Calculated results with some random noise added

zinc-blende GaAs, Mo atom at an interstitial site, q = 0 / approximate HSE06 (remark: If the spin changes on the way, to 4 unpaired electrons, the barrier in r2SCAN could be as low as 1.26 eV; If the spin changes on the way, to 4 unpaired electrons, the barrier in HSE06 could be as low as 1.27 eV; If the spin changes on the way, to 2 unpaired electrons, the barrier in r2SCAN in the smaller cell could be as low as 1.69 eV) / activation energy for migration (in all three dimensions) 1.8 eV
c-Si, Ge on Si's site next to interstitial Cl / approximate HSE06 / +1/0 charge-state transition energy above the VBM 0.55 eV
periclase (MgO), V_O-V_O pair / approximate HSE06 / ε(+2/+1) referenced to the valence band edge 3.15 eV
monoclinic ZrO2, complex of Ti at a Zr site and an extra, interstitial F atom / approximate HSE06 (remark: Ti_Zr–F_i(+1) can rearrange into a lower defect; Ti_Zr–F_i(+1) is lower with its parts further apart; the host may rearrange around Ti_Zr–F_i(+1); a lower state of Ti_Zr–F_i(+1) may be missing; the host may rearrange around Ti_Zr–F_i(0); Ti_Zr–F_i can rearrange into a lower defect) / location of ε(+1/0) above the valence band edge 0.32 eV
monoclinic HfO2 in P21/c, N on O's site next to Ta on Hf's site / approximate HSE06 / transition level for 0/-1 relative to the VBM 4.87 eV
A-type La2O3, Ge on La's site next to Y on La's site / approximate HSE06 (remark: Ge_La–Y_La(-1) has rearranged away from the named sites; the host may rearrange around Ge_La–Y_La(-1)) / binding energy for Ge_La(-1) + Y_La(0) → Ge_La–Y_La(-1) 0.03 eV
alpha-GaN, 1NN complex of C substituting for Ga with an interstitial N atom / approximate HSE06 / binding energy in the neutral charge state 4.34 eV
α-Al2O3, La on Al's site next to La on Al's site / approximate HSE06 / transition level above valence band (+2/+1) 0.38 eV
β-Ga2O3, nearest-neighbor pair of a missing O atom and N at an O site / approximate HSE06 / defect-pair binding energy for N_O(0) + v_O(+2) → N_O–v_O(+2) 0.23 eV
tetragonal SrTiO3, Fe on Ti's site / approximate HSE06 (remark: sensitive to the host's soft mode; the perfect host can distort, which the reference lacks) / position of the +1/-1 level above the VBM 0.47 eV
4H-SiC, B on Si's site next to S on C's site / approximate HSE06 / pair binding energy (B_Si(-1) + S_C(+1) → B_Si–S_C(0)) 1.56 eV
HfZrO4 in Pc, nearest-neighbor pair of a W atom occupying a Hf site and a Si atom occupying a Hf site, an ordered alloy / approximate HSE06 (remark: some electrons of Si_Hf–W_Hf(-3) may be the host's own; some electrons of Si_Hf–W_Hf(-6) may be the host's own; Si_Hf–W_Hf(-6) may not be converged; the host may rearrange around Si_Hf–W_Hf(-6)) / transition level below conduction band (-3/-6) 0.35 eV